Approximate values from a learned model for real and hypothetical materials (not first-principles results).

ML-r²SCAN run on MgZn4InAlO8 in Pm finished: predicted E_g^dir = 1.82 eV